Machine-learning estimates, not calculations

{"compound": "α-Al2O3", "system": "Y_Al substitutional defect and one Sc atom in place of a host Al atom side by side", "method": "ML-HSE06", "fixed-charge binding energy (q = -2) [eV]": 0.82}
{"compound": "crystalline InGaZnO4, with Ga and Zn ordered in rows", "system": "Mn replacing an In atom paired with W replacing an In atom", "method": "ML-predicted HSE06", "complex binding energy for total charge +4 [eV]": -0.63}
{"compound": "orthorhombic YF3", "system": "interstitial Co atoms with charge +3", "method": "ML-r2SCAN", "long-range migration barrier [eV]": 2}
{"compound": "2H-WSe2", "space_group": "P63/mmc", "system": "1NN complex of a single F atom replacing Se with F on the Se sublattice", "method": "estimated HSE06", "remark": "shallow levels aren't counted", "energy of the +2/+1 transition above the valence band top [eV]": 0.5}
{"compound": "beta-Ga2O3", "space_group": "C2/m", "system": "nearest-neighbor pair of Te substituting for O and Na at a Ga site", "method": "ML-HSE06", "remark": "shallow levels aren't counted", "position of the 0/-2 level above the VBM [eV]": 2.58}
{"compound": "monoclinic HfO2", "space_group": "P21/c", "system": "nearest-neighbour pair of P at a site normally held by Hf and substitutional Ca on the Hf site", "method": "ML-estimated HSE06", "remark": "shallow levels aren't counted", "location of ε(+2/+1) above the valence band edge [eV]": 0.21}
{"compound": "hexagonal GaN", "system": "Mg_Ga-Y_Ga complex", "method": "estimated HSE06", "reaction energy gain for Mg_Ga(0) + Y_Ga(0) → Mg_Ga–Y_Ga(0) [eV]": 0.08}
{"compound": "cubic BAs", "space_group": "F-43m", "system": "Fe_B substitutional defect with N at an interstitial site as its nearest neighbour", "method": "ML-predicted HSE06", "remark": "shallow levels aren't counted", "thermodynamic charge transition level (0/-1) from the valence band [eV]": 1.37}
{"compound": "fluorite CaF2", "system": "Br in place of one F atom paired with O at a F site", "method": "estimated HSE06", "remark": "shallow levels aren't counted", "E_C − ε(+1/0) [eV]": 6.4}
{"compound": "zinc-blende ZnS", "system": "vacancy of S next to interstitial Co", "method": "estimated HSE06", "fixed-charge binding energy (q = +1) [eV]": 0.9}
{"compound": "SiC", "space_group": "P63mc", "system": "vacancy-assisted Ba on Si sites (with V_Si) with charge +2, 4H", "method": "surrogate HSE06", "energy barrier for diffusion (excluding formation) [eV]": 5.64}
{"compound": "TiO2", "system": "mobile interstitial Co in the +2 charge state, rutile", "method": "ML-predicted HSE06", "hopping barrier for long-range diffusion [eV]": 1.17}
{"compound": "zinc-blende InP", "system": "nearest-neighbour configuration of Ga at a site normally held by P and the Ca_In substitutional defect", "method": "ML-HSE06", "binding energy (positive if they attract) (between neutral defects) [eV]": 1.18}
{"compound": "rutile SnO2", "space_group": "P42/mnm", "system": "Ga on Sn's site next to interstitial Cu", "method": "ML-estimated HSE06", "binding energy with pair and constituents neutral [eV]": 3.06}
{"compound": "diamond cubic Si", "space_group": "Fd-3m", "system": "complex of gold substituting for silicon and a copper interstitial", "method": "ML-predicted HSE06", "remark": "shallow levels aren't counted", "CBM-referenced depth of ε(0/-1) [eV]": 0.4}
{"compound": "MoS2", "space_group": "P63/mmc", "system": "Pt(i) in charge state +2, bulk 2H", "method": "surrogate r2SCAN", "migration barrier [eV]": 1.19}
{"compound": "monoclinic ZrO2", "system": "substitutional As on the O sublattice next to Ga substituting for Zr", "method": "estimated HSE06", "binding energy (positive if they attract) (As_O(+5) + Ga_Zr(-1) → As_O–Ga_Zr(+4)) [eV]": 3.04}
{"compound": "zinc-blende GaAs", "system": "nearest-neighbor pair of Sr substituting for Ga and an Al_Ga substitution", "method": "surrogate HSE06", "remark": "shallow levels aren't counted", "transition level for 0/-1 relative to the VBM [eV]": 0.15}
{"compound": "MgO", "space_group": "Fm-3m", "system": "Cd_i [+2], rock-salt", "method": "ML-r2SCAN", "rate-limiting migration barrier [eV]": 1}
{"compound": "cuprite (Cu2O)", "system": "K on the Cu site next to a Cu interstitial", "method": "ML-predicted HSE06", "reaction energy gain for K_Cu(0) + Cu_i(-1) → K_Cu–Cu_i(-1) [eV]": 0.19}
{"compound": "B3 AlAs", "system": "Ag on Al's site next to a vacancy of Al", "method": "ML-predicted HSE06", "remark": "shallow levels aren't counted", "position of the +1/0 level above the VBM [eV]": 0.2}
{"compound": "zinc-blende SiGe", "system": "1NN complex of the Mg_Ge substitutional defect with P occupying one Si site, an ordered alloy", "method": "surrogate HSE06", "remark": "shallow levels aren't counted", "ε(+1/-1) above the valence band maximum [eV]": 0.04}
{"compound": "sinoite (Si2N2O)", "system": "nearest-neighbour configuration of the N monovacancy and substitutional S on the N site", "method": "ML-estimated HSE06", "complex binding energy for total charge +1 [eV]": 0.47}
{"compound": "BN", "space_group": "F-43m", "system": "S occupying one N site with La occupying one B site as its nearest neighbour", "method": "ML-estimated HSE06", "remark": "shallow levels aren't counted", "+2/+1 transition level relative to the CBM (downward) [eV]": 5.27}
{"compound": "zinc-blende GaP", "system": "In on Ga's site next to interstitial Cl", "method": "ML-predicted HSE06", "remark": "shallow levels aren't counted", "E(0/-1) − E_VBM [eV]": 1.1}
{"compound": "wurtzite AlN", "system": "Se substituting for N as a nearest neighbour of substitutional Si on the N site", "method": "surrogate HSE06", "remark": "shallow levels aren't counted", "E(+1/0) − E_VBM [eV]": 2.24}
{"compound": "NiSi2", "space_group": "Fm-3m", "system": "Sn substituting Ni and migrating via a Ni vacancy, fluorite-type", "method": "ML-predicted r2SCAN", "energy barrier for diffusion (excluding formation) [eV]": 3.54}
{"compound": "wurtzite ZnO", "system": "Co_i interstitial next to an extra, interstitial Cu atom", "method": "ML-estimated HSE06", "remark": "shallow levels aren't counted", "thermodynamic +4/+3 level above the valence band [eV]": 0.37}
{"compound": "zircon (ZrSiO4)", "system": "vacancy on the O site beside B in place of one Zr atom", "method": "ML-predicted HSE06", "binding energy of the pair in charge state -3 [eV]": 0.62}
{"compound": "hexagonal La2O3", "system": "nearest-neighbour pair of Ge on the La sublattice and S occupying one O site", "method": "ML-estimated HSE06", "fixed-charge binding energy (q = +5) [eV]": 1.34}
{"compound": "zinc-blende GaSb", "system": "Ge substituting Ga and migrating via a Ga vacancy in the 0 charge state", "method": "ML-predicted HSE06", "energy barrier for diffusion (excluding formation) [eV]": 1.66}
{"compound": "hafnon (HfSiO4)", "system": "nearest-neighbour configuration of Ta substituting for Si and the I_O substitutional defect", "method": "ML-estimated HSE06", "charge-conserving binding energy for I_O(+1) + Ta_Si(0) → I_O–Ta_Si(+1) [eV]": 0.88}